{"compound": "Ni2PbSe3", "space_group": "P-3m1", "method": "ML-DFT (r2SCAN)", "K [GPa]": 51}
{"compound": "NaOH", "space_group": "P2_1/c, No. 14", "method": "ML-DFT (r2SCAN)", "K [GPa]": 36}
{"compound": "La2CoMg3Ge4", "space_group": "Imm2, No. 44", "method": "ML-DFT (r2SCAN)", "K [GPa]": 69}
{"compound": "Ho3Ni2Pt4", "space_group": "C2/m, No. 12", "method": "ML-DFT (r2SCAN)", "K [GPa]": 138}
{"compound": "Ba2Ir2O7", "space_group": "Imm2, No. 44", "method": "ML-DFT (r2SCAN)", "K [GPa]": 122}
{"compound": "Ba8Te2Ga", "space_group": "C2/m, No. 12", "method": "ML-DFT (r2SCAN)", "K [GPa]": 12}
{"compound": "BaFePdO6", "space_group": "P312, No. 149", "method": "ML-r2SCAN+U", "K [GPa]": 94}
{"compound": "Ba9Sn4", "space_group": "I4/m", "method": "ML-DFT (r2SCAN)", "K [GPa]": 20}
{"compound": "La3Nd5O12", "space_group": "I2_12_12_1, No. 24", "method": "ML-DFT (r2SCAN)", "K [GPa]": 127}
{"compound": "Mg3Au2PtGa3", "space_group": "P-62m, No. 189", "method": "ML-DFT (r2SCAN)", "K [GPa]": 93}
{"compound": "Y4RhS2Se", "space_group": "P2/m, No. 10", "method": "ML-r2SCAN+rVV10", "K [GPa]": 82}
{"compound": "NaMg2H3P2O8F2", "space_group": "C2/m, No. 12", "method": "ML-DFT (r2SCAN)", "K [GPa]": 69}
{"compound": "RhPd2V5", "space_group": "I4/mmm, No. 139", "method": "ML-DFT (r2SCAN)", "K [GPa]": 178}
{"compound": "Tl2P2S6", "space_group": "Immm, No. 71", "method": "ML-r2SCAN+rVV10", "K [GPa]": 19}
{"compound": "Zr5TiGa3", "space_group": "P6_3/mcm, No. 193", "method": "ML-DFT (r2SCAN)", "K [GPa]": 111}
{"compound": "Fe7Ga2", "space_group": "P-31m", "method": "ML-DFT (r2SCAN)", "K [GPa]": 157}
{"compound": "In4Si4PbO13", "space_group": "Pnnn, No. 48", "method": "ML-DFT (r2SCAN)", "K [GPa]": 92}
{"compound": "TiNbMo2", "space_group": "P4/mmm", "method": "ML-DFT (r2SCAN)", "K [GPa]": 201}
{"compound": "TiCu5Au6", "space_group": "Immm", "method": "ML-DFT (r2SCAN)", "K [GPa]": 157}
{"compound": "Au5SnGe", "space_group": "P4/mmm, No. 123", "method": "ML-DFT (r2SCAN)", "K [GPa]": 110}
{"compound": "Na2Fe(SeO4)F3", "space_group": "Pbcn, No. 60", "method": "ML-r2SCAN+U", "K [GPa]": 47}
{"compound": "Sc4Ru2AuCu", "space_group": "R-3m", "method": "ML-DFT (r2SCAN)", "K [GPa]": 130}
{"compound": "Y2MnCu3Pd6", "space_group": "C2/m", "method": "ML-DFT (r2SCAN)", "K [GPa]": 133}
{"compound": "Sc2Te3", "space_group": "R-3, No. 148", "method": "ML-r2SCAN+rVV10", "K [GPa]": 42}